Surrogate-model predictions

Formula	Space group	Case	Method	Result
InGaZnO4	P2/m	As_O substitutional defect paired with N occupying one O site at nearest-neighbour distance, an ordered alloy	ML-predicted HSE06	binding energy in the neutral charge state 0.93 eV
diamond-cubic Ge	-	Mg substituting for Ge next to Ga at a site normally held by Ge	ML-HSE06	binding energy associated with Ga_Ge(-1) + Mg_Ge(-2) → Ga_Ge–Mg_Ge(-3) -0.91 eV